Approximate values from a learned model.

We ran ML-r2SCAN on CoRe on an amorphous Al$_2$O$_3$ substrate, with 2 O/nm² at the interface (remark: a learned potential made the glass; this method failed a lab check) and found that its WF_eff is 4.7 eV.

When AuBe on an amorphous HfO$_2$ substrate, with 2 O/nm² at the interface is calculated with ML-r2SCAN (remark: a learned potential made the glass; this method failed a lab check), the WF_eff is 4.0 eV.

When largely disordered Ca3Sc on amorphous HfO2 with 4.5 O/nm² between them is calculated with ML-r2SCAN (remark: a learned potential made the glass; this method failed a lab check), the WF_eff is 3.3 eV.

We ran ML-r2SCAN on crystalline CuTa on an amorphous HfO$_2$ substrate (remark: a learned potential made the glass; this method failed a lab check) and found that its WF_eff is 3.9 eV.

When V$_3$Ta on an amorphous HfO$_2$ substrate, with 2 O/nm² at the interface is calculated with ML-r2SCAN (remark: a learned potential made the glass; this method failed a lab check), the WF_eff is 3.8 eV.

When crystalline Zr3AlN4 on amorphous HfSiO4 with 4.5 O/nm² between them is calculated with ML-r2SCAN (remark: a learned potential made the glass; this method failed a lab check), the WF_eff is 4.3 eV.

When crystalline WYN$_2$ on an amorphous Al$_2$O$_3$ substrate, with 4.5 O/nm² at the interface is calculated with ML-r2SCAN (remark: a learned potential made the glass; this method failed a lab check), the WF_eff is 3.9 eV.

When Pb$_3$V on an amorphous Al$_2$O$_3$ substrate is calculated with ML-r2SCAN (remark: a learned potential made the glass; this method failed a lab check), the WF_eff is 4.1 eV.

When Mo3Sc on amorphous SiO2 is calculated with ML-r2SCAN (remark: a learned potential made the glass; this method failed a lab check), the WF_eff is 3.5 eV.

When crystalline Hf$_3$TiN$_4$ on an amorphous SiO$_2$ substrate is calculated with ML-r2SCAN (remark: a learned potential made the glass; this method failed a lab check), the WF_eff is 4.8 eV.

When Be$_3$Al on an amorphous SiO$_2$ substrate is calculated with ML-r2SCAN (remark: a learned potential made the glass; this method failed a lab check), the WF_eff is 3.8 eV.

When crystalline Ta$_3$NbN$_4$ on an amorphous HfSiO$_4$ substrate, with 7 O/nm² at the interface is calculated with ML-r2SCAN (remark: a learned potential made the glass; this method failed a lab check), the WF_eff is 5.7 eV.